Estimated by a model fitted to DFT

estimated r2SCAN+rVV10 gives a cubic Ir(111)/tetragonal BiOCl(001) junction (remark: this method failed a lab check: work of separation) a separation work of 0.48 J/m2.

estimated r2SCAN+rVV10 predicts that a hexagonal Nb2GaC(0001)/hexagonal PtSb(10-10) junction has a separation work of 3.27 J/m2.

estimated r2SCAN+rVV10 gives an orthorhombic SrRuO3(010)/half-Heusler LiZnP(110) junction (remark: this method failed a lab check: work of separation) a separation work of 1.71 J/m2.

estimated r2SCAN+rVV10 gives P-6m2 WC(10-10) on P42/mnm MgF2(110) (remark: this method failed a lab check: work of separation) a separation work of 0.58 J/m2.

estimated r2SCAN+rVV10 gives a tetragonal Ti5Si4(100)/orthorhombic Ti3B4(001) junction a separation work of 3.31 J/m2.

estimated r2SCAN+rVV10 predicts that a cubic SrTl(111)/orthorhombic MgGeN2(010) junction (remark: this method failed a lab check: work of separation) has a separation work of 1.37 J/m2.

estimated r2SCAN+rVV10 gives P6/mmm YbSi2(10-11) on P63/mmc Mg(10-10) a separation work of 1.42 J/m2.

estimated r2SCAN+rVV10 gives a cubic Mg2Ge(110)/TiO2(110) [P42/mnm] junction a separation work of 1.72 J/m2.

estimated r2SCAN+rVV10 predicts that a tetragonal MnPd(110)/tetragonal SrNb4O6(001) junction has a separation work of 1.42 J/m2.

estimated r2SCAN+rVV10 predicts that I41/amd Sn(110) on Fm-3m InTe(111) has a separation work of 0.84 J/m2.

estimated r2SCAN+rVV10 predicts that a bcc Nb(111)/SnSe(100) [Pnma] junction (remark: this method failed a lab check: work of separation) has a separation work of 2.66 J/m2.

estimated r2SCAN+rVV10 gives a cubic YB12(111)/cubic Pd13Te3(111) junction a separation work of 3.43 J/m2.

estimated r2SCAN+rVV10 gives a B2 HoMg(100)/rhombohedral Sb(0001) junction a separation work of 1.85 J/m2.

estimated r2SCAN+rVV10 predicts that a bcc Ta(111)/orthorhombic W2C(010) junction has a separation work of 6.08 J/m2.

estimated r2SCAN+rVV10 predicts that a fcc Pd(100)/half-Heusler LiAlGe(110) junction (remark: this method failed a lab check: work of separation) has a separation work of 3.62 J/m2.

estimated r2SCAN+rVV10 predicts that a tetragonal Sn(100)/orthorhombic LaInO3(100) junction (remark: this method failed a lab check: work of separation) has a separation work of 0.98 J/m2.

estimated r2SCAN+rVV10 predicts that a tetragonal CoPt(100)/orthorhombic Y3Ge5(001) junction has a separation work of 3.26 J/m2.

estimated r2SCAN+rVV10 predicts that a tetragonal Ta2Si(112)/PuBr3-type DyCl3(010) junction (remark: this method failed a lab check: work of separation) has a separation work of 1.03 J/m2.

estimated r2SCAN+rVV10 gives an anti-ThCr2Si2-type Gd2BiO2(001)/CsCl-type YbIn(111) junction a separation work of 1.65 J/m2.

estimated r2SCAN+rVV10 gives a cubic HfW2(111)/tetragonal BaO2(001) junction (remark: this method failed a lab check: work of separation) a separation work of 5.32 J/m2.

estimated r2SCAN+rVV10 predicts that a hexagonal NbB2(11-20)/fcc Pt(100) junction has a separation work of 5.12 J/m2.

estimated r2SCAN+rVV10 predicts that a B2 TiRe(111)/hexagonal V2AlC(0001) junction has a separation work of 5.26 J/m2.

estimated r2SCAN+rVV10 gives an α-Pt2Si(100)/cubic ZnGa2O4(100) junction (remark: this method failed a lab check: work of separation) a separation work of 1.66 J/m2.

estimated r2SCAN+rVV10 gives Fm-3m Pb(100) on I4/mmm WSi2(101) a separation work of 1.44 J/m2.

estimated r2SCAN+rVV10 predicts that Pb(001) on In2O3(0001) (corundum structure) (remark: this method failed a lab check: a work of adhesion's change between two substrates) has an ideal work of separation (W_sep) of 1.01 J/m2.

estimated r2SCAN+rVV10 gives Immm Rb2PtS2(011) on C2/m Al2O3(100) a separation work of 0.35 J/m2.

estimated r2SCAN+rVV10 gives I4/mmm In(001) on Pm-3m SrHg(110) a separation work of 1.37 J/m2.

estimated r2SCAN+rVV10 predicts that P4/mbm YB4(100) on Fm-3m Pt(100) has a separation work of 3.97 J/m2.

estimated r2SCAN+rVV10 gives P213 OsSi(100) on R-3m TlBiTe2(10-14) a separation work of 2.02 J/m2.

estimated r2SCAN+rVV10 gives a tetragonal NbP(001)/monoclinic NbAs2(20-1) junction a separation work of 3.6 J/m2.

estimated r2SCAN+rVV10 predicts that P4/mbm Hf3Si2(100) on P-6m2 WC(10-10) has a separation work of 4.29 J/m2.

estimated r2SCAN+rVV10 predicts that P63/mmc Dy(0001) on P63/mmc Ti2GaC(0001) has a separation work of 3.21 J/m2.